Surrogate-model predictions for known or invented materials.

We ran ML-HSE06 hybrid DFT on triclinic Ba₃SeO₆ (space group P1̄, no. 2) and found that its estimated energy gap is 4.59 eV.
When the (112) surface of IrNi6Sb (space group P4/mmm) is calculated with an ML model of the study of adsorption in HSE06 (starting from r2SCAN's structures), the hydrogen adsorption energy calculated with the HSE06 hybrid functional is -0.84 eV.
When P63/mmc Ti3Al(10-10) on P63mc AlN(0001)A, fit 2 is calculated with ML-r2SCAN+rVV10 with HSE06 band edges (remark: this method failed a lab check), the ΦBn is 2.47 eV.
We ran ML-r2SCAN meta-GGA on the trigonal Hf₄CAs₂N(011̄1) surface (space group P3̄m1, no. 164) and found that its surface energy σ is 1.62 J m-2.